Surrogate-model predictions for materials that may not exist (not first-principles results).

| crystal | symmetry | method | result |
|---|---|---|---|
| ordered Sr$_{0.75}$Ca$_{0.25}$NbFe$_4$Si$_4$ | I4mm | ML-DFT-r2SCAN | mean atomic volume 15.3 Å^3/atom |
| Sr$_2$La$_4$Nb$_5$Sn$_2$O$_7$ | P1 | ML-r2SCAN+rVV10 | maximum Drude plasma frequency 2.79 eV |